# Properties predicted by machine learning for possibly hypothetical materials (not calculations)

According to ML-r²SCAN+rVV10, the Sb (0001)/monolayer SnSe contact has an unrelaxed W_sep of 0.4 J/m2. According to ML-r²SCAN+rVV10, monolayer ZrS3 on TiS2 has an unrelaxed W_sep of 0.3 J/m2. According to ML-r²SCAN+rVV10, monolayer HfS2 on TiSe2 has an unrelaxed W_sep of 0.3 J/m2. At the ML-r²SCAN+rVV10 level, monolayer MoSe2 on Tl(0001) shows an unrelaxed W_sep of 0.5 J/m2. According to ML-r²SCAN+rVV10, the PdTe2/monolayer PtTe2 contact has an unrelaxed W_sep of 0.4 J/m2. At the ML-r²SCAN+rVV10 level, the Ir (111)/monolayer ZrSe2 contact shows an unrelaxed W_sep of 1.4 J/m2. According to ML-r²SCAN+rVV10, the 1T-TaSe2/monolayer HfSe2 contact has an unrelaxed W_sep of 0.3 J/m2. According to ML-r²SCAN+rVV10, the Bi (0001)/monolayer ZrSe3 contact has an unrelaxed W_sep of 0.5 J/m2. According to ML-r²SCAN+rVV10, monolayer SnSe on Sb(01-12) has an unrelaxed W_sep of 0.5 J/m2. According to ML-r²SCAN+rVV10, monolayer GeSe on Hf(0001) has an unrelaxed W_sep of 4.5 J/m2. According to ML-r²SCAN+rVV10, the ZrC (100)/monolayer WSe2 contact has an unrelaxed W_sep of 0.5 J/m2. According to ML-r²SCAN+rVV10, the VTe2/monolayer HfSe2 contact has an unrelaxed W_sep of 0.3 J/m2. According to ML-r²SCAN+rVV10, the RhTe2/monolayer PdSe2 contact has an unrelaxed W_sep of 0.3 J/m2. According to ML-r²SCAN+rVV10, the NiAl (110)/monolayer Sb2Te3 contact has an unrelaxed W_sep of 1.0 J/m2. According to ML-r²SCAN+rVV10, the Ti (10-10)/monolayer MoSe2 contact has an unrelaxed W_sep of 2.8 J/m2. At the ML-r²SCAN+rVV10 level, the VTe2/monolayer α-In2Se3 (tetrahedral In down) contact shows an unrelaxed W_sep of 0.2 J/m2. According to ML-r²SCAN+rVV10, the Sn (101)/monolayer PtSe2 contact has an unrelaxed W_sep of 0.5 J/m2. At the ML-r²SCAN+rVV10 level, the W (100)/monolayer BiOI contact shows an unrelaxed W_sep of 1.2 J/m2. According to ML-r²SCAN+rVV10, the Ta (110)/monolayer ZrS2 contact has an unrelaxed W_sep of 3.1 J/m2. According to ML-r²SCAN+rVV10, the Bi (0001)/monolayer Bi2Se3 contact has an unrelaxed W_sep of 0.3 J/m2. According to ML-r²SCAN+rVV10, monolayer SnS on Cd(10-10) has an unrelaxed W_sep of 0.5 J/m2. At the ML-r²SCAN+rVV10 level, monolayer α-In2Se3 (octahedral In down) on TaSe2 shows an unrelaxed W_sep of 0.2 J/m2. According to ML-r²SCAN+rVV10, the HfSiS/monolayer arsenene contact has an unrelaxed W_sep of 0.3 J/m2. At the ML-r²SCAN+rVV10 level, monolayer phosphorene on Sb(01-12) shows an unrelaxed W_sep of 0.4 J/m2.